# A fitted model's guesses for materials that may not exist (not calculations)

1. Ba₃SbSe₄Cl (space group I4/mcm): ML-r2SCAN+rVV10 shifted to the HSE06 gap ideal solar cell efficiency for a 0.5 μm thick absorber with direct absorption only 9.1 %
2. Ga₃CeS₇ (space group Imm2): ML-r2SCAN+rVV10 shifted to the HSE06 gap ideal solar cell efficiency for a 0.5 μm thick absorber with direct absorption only 7.7 %
3. Ni(ClO4)2 (space group P21/c): ML-r2SCAN shifted to the HSE06 gap ideal solar cell efficiency for a 0.5 μm thick absorber with direct absorption only 0.0 %
4. GeIr2S5 (space group P2/m): ML-r2SCAN+rVV10 shifted to the HSE06 gap ideal solar cell efficiency for a 0.5 μm thick absorber with direct absorption only 16.9 %
5. La3MgGaTe7 (space group P-1): ML-r2SCAN+rVV10 shifted to the HSE06 gap ideal solar cell efficiency for a 0.5 μm thick absorber with direct absorption only 19.7 %
6. LiSe2Cl (space group P21/c): ML-r2SCAN+rVV10 shifted to the HSE06 gap ideal solar cell efficiency for a 0.5 μm thick absorber with direct absorption only 18.0 %
7. NiHfSnS₃ (space group Cmcm): ML-r2SCAN+rVV10 shifted to the HSE06 gap ideal solar cell efficiency for a 0.5 μm thick absorber with direct absorption only 17.8 %
8. K₂InCl₄F (space group P4/mmm): ML-r2SCAN+rVV10 shifted to the HSE06 gap ideal solar cell efficiency for a 0.5 μm thick absorber with direct absorption only 0.1 %
9. Ca₂YFeO₅ (space group P2₁/c): ML-r2SCAN+U shifted to the HSE06 gap ideal solar cell efficiency for a 0.5 μm thick absorber with direct absorption only 0.0 %
10. YAuF₄ (space group C2/c): ML-r2SCAN+rVV10 shifted to the HSE06 gap ideal solar cell efficiency for a 0.5 μm thick absorber with direct absorption only 0.8 %
11. S₁₀H₁₂F₆NO₂P (space group P1̄): ML-r2SCAN+rVV10 shifted to the HSE06 gap ideal solar cell efficiency for a 0.5 μm thick absorber with direct absorption only 1.8 %
12. Li₄NbAsO₆ (space group C2): ML-r2SCAN+U shifted to the HSE06 gap ideal solar cell efficiency for a 0.5 μm thick absorber with direct absorption only 0.1 %
13. KLiZnO₂ (space group C2/m): ML-r2SCAN shifted to the HSE06 gap ideal solar cell efficiency for a 0.5 μm thick absorber with direct absorption only 0.1 %
14. SnGe2O5 (space group P-3): ML-r2SCAN+rVV10 shifted to the HSE06 gap ideal solar cell efficiency for a 0.5 μm thick absorber with direct absorption only 0.3 %
15. Cs₂YRbSe₄ (space group P2/m): ML-r2SCAN+rVV10 shifted to the HSE06 gap ideal solar cell efficiency for a 0.5 μm thick absorber with direct absorption only 7.5 %
16. strontium yttrium tantalate (Sr₂YTaO₆) (space group C2/m): ML-r2SCAN shifted to the HSE06 gap ideal solar cell efficiency for a 0.5 μm thick absorber with direct absorption only 0.0 %
17. Tl₂Mn(OsO₃)₂ (space group R3̄m): ML-r2SCAN+rVV10 shifted to the HSE06 gap ideal solar cell efficiency for a 0.5 μm thick absorber with direct absorption only 21.0 %
18. Si3SnS4F8 (space group Cmme): ML-r2SCAN+rVV10 shifted to the HSE06 gap ideal solar cell efficiency for a 0.5 μm thick absorber with direct absorption only 0.2 %
19. NbMo₂NO₁₀ (space group P6₃/m): ML-r2SCAN+U shifted to the HSE06 gap ideal solar cell efficiency for a 0.5 μm thick absorber with direct absorption only 0.1 %
20. Au2(Ti2O5)(TiO3)2 (space group C2/c): ML-r2SCAN shifted to the HSE06 gap ideal solar cell efficiency for a 0.5 μm thick absorber with direct absorption only 4.0 %
21. Ca4SrTe5 (space group R-3m): ML-r2SCAN+rVV10 shifted to the HSE06 gap ideal solar cell efficiency for a 0.5 μm thick absorber with direct absorption only 1.4 %
22. LaMgNbCdN₄ (space group P1̄): ML-r2SCAN shifted to the HSE06 gap ideal solar cell efficiency for a 0.5 μm thick absorber with direct absorption only 2.3 %
23. CsPuCl₆ (space group P3̄1c): ML-r2SCAN+rVV10 shifted to the HSE06 gap ideal solar cell efficiency for a 0.5 μm thick absorber with direct absorption only 10.0 %
24. Na₃AlS₃ (space group C2/c): ML-r2SCAN shifted to the HSE06 gap ideal solar cell efficiency for a 0.5 μm thick absorber with direct absorption only 0.0 %
25. Li₂PbMnCl₈ (space group P1̄): ML-r2SCAN+U+rVV10 shifted to the HSE06 gap ideal solar cell efficiency for a 0.5 μm thick absorber with direct absorption only 24.0 %
26. C₁₀H₆P₈ (space group P2₁/c): ML-r2SCAN+rVV10 shifted to the HSE06 gap ideal solar cell efficiency for a 0.5 μm thick absorber with direct absorption only 4.2 %
27. Sr2Pt3O8 (space group C2/m): ML-r2SCAN shifted to the HSE06 gap ideal solar cell efficiency for a 0.5 μm thick absorber with direct absorption only 3.7 %
28. Rb₂CdFe(CN)₆ (space group P1): ML-r2SCAN shifted to the HSE06 gap ideal solar cell efficiency for a 0.5 μm thick absorber with direct absorption only 0.0 %
29. NaCaBiBr6 (space group P-31c): ML-r2SCAN+rVV10 shifted to the HSE06 gap ideal solar cell efficiency for a 0.5 μm thick absorber with direct absorption only 0.0 %
30. KCu₃Se₂ (space group C2/m): ML-r2SCAN shifted to the HSE06 gap ideal solar cell efficiency for a 0.5 μm thick absorber with direct absorption only 28.1 %
31. CsTeO₂F (space group Pnma): ML-r2SCAN shifted to the HSE06 gap ideal solar cell efficiency for a 0.5 μm thick absorber with direct absorption only 0.0 %
32. NaH3F4 (space group R-3c): ML-r2SCAN shifted to the HSE06 gap ideal solar cell efficiency for a 0.5 μm thick absorber with direct absorption only 0.0 %